# A fitted model's guesses for known or invented materials

Ba2CoF6 in C2/m; ML-r2SCAN+U and HSE06; static relative permittivity: 11.3
tetragonal BaHg₂CdTe₄ in #121; ML-HSE06; predicted band gap Eg: 0.77 eV
rhombohedral Bi₂Te₂S in #166, lead on the bismuth site; ML-r2SCAN+rVV10 with HSE06 band edges (remark: further charges may be stable); (0/−1) CTL above the VBM: 0.00 eV
Br in Pt at 800 K; ML-r2SCAN; intergranular segregation free energy: -0.94 eV
OsTi2 in Pmmn, (001) surface; ML-r2SCAN; surface energy per unit area: 2.32 J m⁻²
orthorhombic Bi₂GeS₅ in #36, (131) surface plane; ML-RPBE; adsorption energy of atomic hydrogen at the GGA-RPBE level: 0.16 eV
orthorhombic SrLa₂NiTe₅ in #62; ML-HSE06 with spin-orbit coupling; predicted band gap Eg: 0.61 eV
amorphous germanium-phosphorus-tellurium-selenium (24 at.% Ge, 6 at.% P, 58 at.% Te and 12 at.% Se); ML-r2SCAN+rVV10 (remark: a learned potential made the glass); energy of formation ΔEf: 0.04 eV/atom
hexagonal Hf₃Ti₂Sb₃ in #193; ML-r2SCAN+rVV10; shear modulus μ: 43.4 GPa
NaTa0.25Sb0.75O3/BiAl0.25Sc0.75O3 on SrTiO3(001); an ML model of a dielectric-dependent hybrid+SOC (remark: this method failed a lab check); conduction-band offset (BiAl₀.₂₅Sc₀.₇₅O₃ minus NaTa₀.₂₅Sb₀.₇₅O₃): 0.66 eV
Ge2B2O7 in Pnma; ML-HSE06; optical dielectric constant: 2.77
a-Al₂O₃ with a largely disordered Sr overlayer, with 2 interfacial O atoms per nm²; ML-r2SCAN (remark: a learned potential made the glass; this method failed a lab check); effective work function: 3.12 eV
Ce2YPaO8 in I-4m2, Pa vacancy, in the growth that favours it most; ML-r2SCAN with HSE06 band edges (remark: further charges may be stable); formation energy (EF = Eg/2): 5.67 eV
La in the Ta matrix (T = 550 K); ML-r2SCAN; intergranular segregation free energy: -1.35 eV
BaSb2 in P6/mmm, (10-12) surface; ML-r2SCAN+rVV10; WF: 3.43 eV
Pd (001)–TaN-terminated ε-Fe2N-type Ta₂N (112̄1) interface; ML-r2SCAN+rVV10 (remark: this method failed a lab check); work of separation (WoS): 4.62 J m⁻²
triclinic MnF₃ (manganese(III) fluoride) in #2; ML-r2SCAN+U+rVV10; predicted band gap Eg: 0.83 eV
trigonal Ru₃Sb₂ in #164; ML-LDA; incompressibility: 178 GPa
amorphous Si87N13 oxide; ML-r2SCAN (remark: a learned potential made the glass); low-frequency dielectric constant: 4.07
triclinic Ag₈InGa₇O₈S₈ in #1; ML-r2SCANh; enthalpy of formation: -1.01 eV/atom
orthorhombic ZnSiN₂ (zinc silicon nitride) in #33, temp. 300 K; ML-r2SCAN; isotopically pure κph: 56 W m-1 K-1
tetragonal NiPdPt₄ in #123; ML-r2SCAN; plasma frequency: 6.89 eV
triclinic CaSiO₃ (calcium metasilicate) in #2, nitrogen on the oxygen site; ML-r2SCAN with HSE06 band edges (remark: further charges may be stable); (0/−1) CTL above the VBM: 2.66 eV
orthorhombic Y₃B in #62, (201) surface plane; ML-r2SCAN; surface energy per unit area: 1.10 J m⁻²